Estimated by a model fitted to DFT

* InBi(001)/NbAu2(10-11) interface: ML-r2SCAN+rVV10 work of interfacial separation 1.48 J/m2
* Lu(10-10)/ScB2(11-20) interface: ML-r2SCAN+rVV10 work of interfacial separation 4.13 J/m2